## Na2Hg7 (space group P-3m1)
ML-r2SCAN results
ε2 at 1.5 eV excluding the intraband (Drude) term: 14.6

## HfCo2Al4 (space group I4/mmm)
ML-r2SCAN results
ε2 at 1.5 eV excluding the intraband (Drude) term: 24.2

## Zr4PdAu (space group P4/mmm, tetragonal)
ML-r2SCAN results
ε2 at 1.5 eV excluding the intraband (Drude) term: 31.3

## MgTaMn (space group Imma)
ML-r2SCAN results
ε2 at 1.5 eV excluding the intraband (Drude) term: 31.0

## NiZnAuGa (space group Pmmm, orthorhombic)
ML-r2SCAN results
ε2 at 1.5 eV excluding the intraband (Drude) term: 10.4

## PdInSi3 (space group Pmma, orthorhombic)
ML-r2SCAN results
ε2 at 1.5 eV excluding the intraband (Drude) term: 26.1

## Y3Au3CoAs2 (space group P-3m1, trigonal)
ML-r2SCAN results
ε2 at 1.5 eV excluding the intraband (Drude) term: 18.9

## W2NiAl (space group I4/mmm)
ML-r2SCAN results
ε2 at 1.5 eV excluding the intraband (Drude) term: 28.2

## MoNi2Pd (space group Pmmm, orthorhombic)
ML-r2SCAN results
ε2 at 1.5 eV excluding the intraband (Drude) term: 42.8

## CaRh2GeTl (space group P4/nmm, tetragonal)
ML-r2SCAN results
ε2 at 1.5 eV excluding the intraband (Drude) term: 22.9

## SrPt2ZnAl (space group I-4m2)
ML-r2SCAN results
ε2 at 1.5 eV excluding the intraband (Drude) term: 18.3

## MgRh2Ga (space group P63/mmc)
ML-r2SCAN results
ε2 at 1.5 eV excluding the intraband (Drude) term: 24.9